crystal	symmetry	theory	predicted band gap [eV]
La3BiAu2S6	I4	ML-DFT-HSE06	1.71
KPuSe4	No. 125	ML-DFT-HSE06	1.46
LuScNb6O12	No. 43	ML-DD-RSH-CAM with spin-orbit coupling	1.71
Cs3BiO	Cm	ML-DFT-HSE06	1.24
CuMgScS3	No. 11	ML-DFT-HSE06	1.51
Cu2NiInS4	No. 121	ML-DFT-HSE06	0.14
Sr2InAlO5	No. 194	ML-DFT-HSE06	3.38
NaZnSnSb	No. 169	ML-DFT-HSE06	0.56